formula  symmetry  system  theory  remark  result
Si<sub>6</sub>N<sub>3</sub>O<sub>6</sub>F  I222, no. 23  N_Si + Si_N antisite pair, charge: 0  ML-r2SCAN meta-GGA  -  total energy change on exchanging the positions of two nearby atoms 10.14 eV
cobalt palladium oxide CoPd<sub>2</sub>O<sub>6</sub>  P-31m, no. 162  neutral V<sub>Pd</sub>, Pd-rich growth conditions  ML-r2SCAN+U  -  formation energy E<sub>f</sub> 5.57 eV
FrBa<sub>5</sub>Te<sub>2</sub>As<sub>2</sub>O<sub>8</sub>  Pnma, no. 62  (021)-oriented surface  ML-r2SCAN meta-GGA  -  surface energy 0.38 J/m^2
Mo  P63/mmc  Mo migration by the vacancy mechanism, path: the easiest  ML-r2SCAN on a learned potential's paths  -  diffusion energy barrier 1.24 eV
Co-Hf-Ni-Fe amorphous alloy (12 at.% Hf, 9 at.% Ni and 6 at.% Fe, balance Co)  -  -  ML-r2SCAN meta-GGA  a learned potential made the glass; the modulus is about 15% above a fully relaxed glass's  Young's modulus 150 GPa
potassium rubidium rhodium chloride K<sub>2</sub>RbRhCl<sub>6</sub>  R-3, no. 148  -  ML-r2SCAN+rVV10  -  average electron effective mass 2.34 m_e
GaAs0.375P0.625/Al0.375Ga0.625As on GaP0.8125Sb0.1875(001)  -  -  ML-HSE06+SOC  this method failed a lab check  electron barrier from GaAs<sub>0.375</sub>P<sub>0.625</sub> into Al<sub>0.375</sub>Ga<sub>0.625</sub>As 0.00 eV
AgSi on amorphous SiO2  -  -  ML-r2SCAN meta-GGA  a learned potential made the glass  work of separation with slabs frozen at the interface geometry 0.32 J/m^2